compound  symmetry  theory  formation energy [eV per atom]
SrYScS₄  No. 10  ML-r²SCAN  -2.3